Output of a DFT surrogate for known or invented materials (not first-principles results)

Ag7In in Fm-3m / ML-r2SCAN meta-GGA / bulk elastic modulus: 99 GPa
ZrGe8S3O16 in P42/mbc / ML-r2SCAN meta-GGA / bulk elastic modulus: 66 GPa
Y2Pt2O5 in Pnma / ML-r²SCAN+U / bulk elastic modulus: 151 GPa
CaCdO2 in Pmmn / ML-r2SCAN meta-GGA / bulk elastic modulus: 131 GPa